Properties predicted by machine learning for known or invented materials

ordered Mg0.5Cd0.5Te (R3m), In atom occupying a Cd lattice site, growth conditions giving the lowest defect formation energy; ML-r2SCAN+rVV10 with HSE06 band edges (remark: further charges may be stable); defect formation energy at the valence band maximum (q = -1): 2.96 eV
CaNi2As2 (I4/mmm); ML-r²SCAN; specific heat cv at 298 K: 0.383 kJ/(kg K)
Sr3Ac3ScNiSe12 (R-3m); ML-r2SCAN+rVV10; unscreened Drude plasma frequency ħω_p: 1.91 eV
Hf2ZnAl2 (C2/m); ML-r²SCAN; reflectance at 633 nm: 51.0 %